Surrogate-model predictions

InP, Si-for-In substitution complexed with a Re-for-In substitution; surrogate HSE06; binding energy Eb (Fermi level in the middle of the gap, isolated defects minus complex): -0.25 eV
zinc blende Si0.5Ge0.5, O interstitial complexed with the C interstitial, ordered alloy; ML-HSE06; binding energy Eb (neutral pair from neutral constituents, isolated defects minus complex): 1.13 eV
HfZrO4 in Pc, Mg on Zr's site next to Zr on O's site, an ordered alloy; ML-HSE06 (remark: shallow levels aren't counted); (+5/+4) level relative to the valence band maximum: 0.4 eV
monoclinic HfO2 in P21/c, La on Hf's site next to Na on Hf's site; ML-predicted HSE06 (remark: shallow levels aren't counted); (-1/-2) level relative to the valence band maximum: 1.17 eV